# Estimates from a network trained on simulations (not first-principles results)

Formula  Space group  Theory  Reflectance (550 nm) [%]
AlPu  Immm  ML-DFT (r2SCAN)  58.0
NbTa2P2  I4_1md  ML-DFT (r2SCAN)  52.6